Estimates, from a fitted model

# ML-estimated energy gap [electronvolts]; ML-estimated modulus of rigidity [GPa]; ML-estimated formation enthalpy [eV/atom]; ML-estimated thermal conductivity k [W/(m K)]
Al5SnSb3Te 1.33 28 -0.23 9.0
Zn2.7Mg0.3CrN4 (Pmn21) 1.84 68 -0.37 9.5
AuHfAgSe3 0.97 18 -0.74 0.501
CaPt(IO3)4 2.41 21 -0.73 1.54
Cs2MnSe10 1.48 8 -0.53 0.63
K0.7Li0.3Ge2N3 (Cmc2_1) 3.49 76 -0.40 7.9
Zr0.4Hf0.6CoSb (F-43m) 0.88 80 -0.76 11.4
SiAg2Te3 0.88 12 -0.13 0.408